Machine-learning estimates for known or invented materials:

1. Au3UGe2Te6 in C2/m: ML-r²SCAN+rVV10 shifted to the HSE06 gap static refractive index n(0) 4.5
2. ScNiAsP in I4/mmm: ML-r²SCAN wavelength at the reflectance minimum 506 nm
3. Sr2Ru6GaP in R-3m: ML-r²SCAN total DOS at the Fermi energy 0.7 per eV per atom
4. La3Zn3VSi2O14 in P321: ML-r²SCAN shifted to the HSE06 gap photon energy at which the direct absorption coefficient reaches 10 μm⁻¹ 5.0 eV
5. GdSiBCl4O7 in P31: ML-r²SCAN intensity of the strongest infrared line 2131 km/mol
6. Ag2AlScO4 in I-4: ML-r²SCAN maximum shear piezoelectric charge constant 21 pC/N
7. ZnS(110) (F-43m) with a MoP2(010) (Cmc21) overlayer, coincidence cell 3: ML-r²SCAN+rVV10 closest atomic contact across the interface 2.2 Å
8. Y(0001)/rutile-structured TiO2(101) stack: ML-r²SCAN+rVV10 (remark: this method failed a lab check) adhesion energy Wad (capped at twice the metal's surface energy) 2.4 J/m^2
9. AgZn2In4 in I4/mmm: ML-r²SCAN σ_abs/V for a small spherical nanoparticle in water at λ = 400–700 nm 5.5 μm²/μm³
10. BaCoNbO5 in C2/c: ML-r²SCAN+U lattice vibrational free energy at 298 K 27 meV/atom
11. Si4W6S13O13 in P1: ML-r²SCAN+U shifted to the HSE06 gap photon energy at which the direct absorption coefficient reaches 1 μm⁻¹ 2.3 eV
12. Mg3Sc3Al20Ag3 in R-3: ML-r²SCAN C44 39 GPa